## Ti₈C₅(01-12)/BeO₂H₂(011) contact
ML-r2SCAN+rVV10 with HSE06 band edges results
remark: this method failed a lab check
electron barrier: 2.03 eV

## RbH₂PO₂ (rubidium hypophosphite) (space group C2/c, no. 15)
ML-r²SCAN results
static dielectric constant: 4.69

## CuSeO₄ (copper selenate) (space group P-1, no. 2)
ML-PBEsol+U results
remark: without LO-TO splitting
highest zone-center phonon frequency: 905 cm⁻¹

## Sr₂Fe₃PaAs₆O₂₄ (space group C2, no. 5)
ML-r2SCAN+U results
shear modulus: 36.9 GPa